Sr0.5Ca0.5TiO3/NaSbO3 on SrTiO3(001)
functional: an ML model of a dielectric-dependent hybrid + SOC
remark: this method failed a lab check
Ev(Sr0.5Ca0.5TiO3) - Ev(NaSbO3): 1.03 eV

BaTi0.75Ge0.25O3/CaSnO3 heterojunction grown on PrScO3(001)
functional: an ML model of a dielectric-dependent hybrid + SOC
remark: this method failed a lab check
Ev(BaTi0.75Ge0.25O3) - Ev(CaSnO3): 0.93 eV

β-Ga2O3/β-LuCoO3 heterojunction grown on β-Al0.75In0.25GaO3(001)
functional: an ML model of a dielectric-dependent hybrid + SOC
remark: this method failed a lab check
Ev(β-Ga2O3) - Ev(β-LuCoO3): -0.35 eV

K0.5Ag0.5NbO3/KTaO3 heterojunction grown on PbSnO3(001)
functional: an ML model of a dielectric-dependent hybrid + SOC
remark: this method failed a lab check
Ev(K0.5Ag0.5NbO3) - Ev(KTaO3): 0.35 eV

NaTaO3/Sr0.5Pb0.5ZrO3 heterojunction grown on La0.5Bi0.5ScO3(001)
functional: an ML model of a dielectric-dependent hybrid + SOC
remark: this method failed a lab check
Ev(NaTaO3) - Ev(Sr0.5Pb0.5ZrO3): -0.95 eV

β-Al0.25Ga1.75O3/β-Al1.25In0.25Ga0.5O3 heterojunction grown on β-In0.25Ga1.75O3(010)
functional: an ML model of a dielectric-dependent hybrid + SOC
remark: this method failed a lab check
Ev(β-Al0.25Ga1.75O3) - Ev(β-Al1.25In0.25Ga0.5O3): 0.19 eV

PbHfO3/CaSnO3 heterojunction grown on SrTi0.25Ge0.75O3(001)
functional: an ML model of a dielectric-dependent hybrid + SOC
remark: this method failed a lab check
Ev(PbHfO3) - Ev(CaSnO3): 1.68 eV

SrZr0.75Ti0.25O3/KSbO3 heterojunction grown on SrHfO3(001)
functional: an ML model of a dielectric-dependent hybrid + SOC
remark: this method failed a lab check
Ev(SrZr0.75Ti0.25O3) - Ev(KSbO3): -0.11 eV

LaInO3/Ba0.5Ca0.5TiO3 on KTaO3(001)
functional: an ML model of a dielectric-dependent hybrid + SOC
remark: this method failed a lab check
Ev(LaInO3) - Ev(Ba0.5Ca0.5TiO3): 0.00 eV

SrTiO3/SrGeO3 on SrSn0.25Ti0.75O3(001)
functional: an ML model of a dielectric-dependent hybrid + SOC
remark: this method failed a lab check
Ev(SrTiO3) - Ev(SrGeO3): 0.10 eV

β-Al0.75In0.25GaO3/β-Al1.5In0.25Ga0.25O3 heterojunction grown on β-Ga2O3(001)
functional: an ML model of a dielectric-dependent hybrid + SOC
remark: this method failed a lab check
Ev(β-Al0.75In0.25GaO3) - Ev(β-Al1.5In0.25Ga0.25O3): 0.27 eV

YGa0.75Sc0.25O3/LaAl0.75Ga0.25O3 heterojunction grown on YGa0.75Sc0.25O3(001)
functional: an ML model of a dielectric-dependent hybrid + SOC
remark: this method failed a lab check
Ev(YGa0.75Sc0.25O3) - Ev(LaAl0.75Ga0.25O3): -0.16 eV

NaTaO3/Na0.5Ag0.5TaO3 heterojunction grown on KTaO3(001)
functional: an ML model of a dielectric-dependent hybrid + SOC
remark: this method failed a lab check
Ev(NaTaO3) - Ev(Na0.5Ag0.5TaO3): -0.49 eV

LaAlO3/PbSnO3 heterojunction grown on PbSnO3(001)
functional: an ML model of a dielectric-dependent hybrid + SOC
remark: this method failed a lab check
Ev(LaAlO3) - Ev(PbSnO3): -0.49 eV

β-Ga2O3/β-Al1.25In0.5Ga0.25O3 heterojunction grown on β-Al0.5Ga1.5O3(001)
functional: an ML model of a dielectric-dependent hybrid + SOC
remark: this method failed a lab check
Ev(β-Ga2O3) - Ev(β-Al1.25In0.5Ga0.25O3): 0.04 eV

β-Al0.75In0.5Ga0.75O3/β-Al0.25In0.25Ga1.5O3 heterojunction grown on β-In0.25Ga1.75O3(001)
functional: an ML model of a dielectric-dependent hybrid + SOC
remark: this method failed a lab check
Ev(β-Al0.75In0.5Ga0.75O3) - Ev(β-Al0.25In0.25Ga1.5O3): 0.02 eV

SrZr0.75Ti0.25O3/BaTi0.75Ge0.25O3 on NdScO3(001)
functional: an ML model of a dielectric-dependent hybrid + SOC
remark: this method failed a lab check
Ev(SrZr0.75Ti0.25O3) - Ev(BaTi0.75Ge0.25O3): -0.55 eV

SrZr0.25Sn0.75O3/NaNbO3 on KTaO3(001)
functional: an ML model of a dielectric-dependent hybrid + SOC
remark: this method failed a lab check
Ev(SrZr0.25Sn0.75O3) - Ev(NaNbO3): -0.67 eV

β-Al1.5In0.25Ga0.25O3/β-Al0.5In0.5GaO3 heterojunction grown on β-Ga2O3(010)
functional: an ML model of a dielectric-dependent hybrid + SOC
remark: this method failed a lab check
Ev(β-Al1.5In0.25Ga0.25O3) - Ev(β-Al0.5In0.5GaO3): -0.40 eV

KTaO3/CaTiO3 heterojunction grown on PrScO3(001)
functional: an ML model of a dielectric-dependent hybrid + SOC
remark: this method failed a lab check
Ev(KTaO3) - Ev(CaTiO3): -0.17 eV

β-Al1.5Ga0.5O3/β-Al1.5In0.5O3 heterojunction grown on β-AlGaO3(001)
functional: an ML model of a dielectric-dependent hybrid + SOC
remark: this method failed a lab check
Ev(β-Al1.5Ga0.5O3) - Ev(β-Al1.5In0.5O3): -0.16 eV

Sr0.5Pb0.5Hf0.75Sn0.25O3/PbGeO3 on SrSnO3(001)
functional: an ML model of a dielectric-dependent hybrid + SOC
remark: this method failed a lab check
Ev(Sr0.5Pb0.5Hf0.75Sn0.25O3) - Ev(PbGeO3): -0.06 eV

SrSnO3/SrHf0.5Ti0.5O3 heterojunction grown on PbTiO3(001)
functional: an ML model of a dielectric-dependent hybrid + SOC
remark: this method failed a lab check
Ev(SrSnO3) - Ev(SrHf0.5Ti0.5O3): -0.53 eV

Ba0.5Pb0.5TiO3/SrSnO3 heterojunction grown on SrTiO3(001)
functional: an ML model of a dielectric-dependent hybrid + SOC
remark: this method failed a lab check
Ev(Ba0.5Pb0.5TiO3) - Ev(SrSnO3): 1.77 eV